Machine-learning estimates, not calculations

compound & method & remark & interface separation energy [J m-2] \\
\hline
Fm-3m Ag(111) on Fd-3m ZrMo2(110) & ML-r²SCAN+rVV10 & - & 2.8 \\
face-centered cubic palladium(100)/cubic potassium hexachloropalladate(IV) (100) interface & ML-r²SCAN+rVV10 & this method failed a lab check: work of separation & 0.6 \\
face-centered cubic thorium(100)/cubic HfPdSn(100) interface & ML-r²SCAN+rVV10 & this method failed a lab check: work of separation & 2.6 \\
Pm-3m HoMg(110) on I-42d CuGaS2(110) & ML-r²SCAN+rVV10 & this method failed a lab check: work of separation & 2.3 \\